# Estimates from a network trained on simulations for possibly hypothetical materials (not first-principles results)

When monoclinic Ho5HgSe8 in Cm, no. 8 is calculated with ML-r²SCAN, the bulk modulus −V(∂P/∂V) is 53 GPa.
We ran ML-r²SCAN on orthorhombic MgPdAl in Imma, no. 74 and found that its imaginary part of the dielectric constant due to interband transitions at 0.5 eV is 52.
When ZrAuAl2 in Cmcm is calculated with ML-r²SCAN, the product of resistivity and mean free path is 19 ×10⁻¹⁶ Ω m².
We ran ML-r²SCAN on rhombohedral Mg15Ti16RuO48 in R3, no. 146 and found that its predicted smallest direct gap is 1.3 eV.
We ran ML-r²SCAN on orthorhombic Ru2ScCr in Cmmm, no. 65 and found that its spin polarization at EF is 30 %.
When monoclinic Ir4Si5(001)/cubic La(100) is calculated with ML-r2SCAN+rVV10, the Φ(Ir4Si5) − Φ(La) is 1.8 eV.
We ran ML-r2SCAN+rVV10 with HSE06 band edges on As vacancy in InAl2As3 in Cc (in the growth that favours it most) (remark: further charges may be stable) and found that its formation energy in the 0 charge state with the Fermi level at the valence band maximum is 2.7 eV.
When tetragonal Lu2TiN3 in I4/mmm, no. 139 is calculated with ML-r²SCAN, the stiffness matrix element C13 is 101 GPa.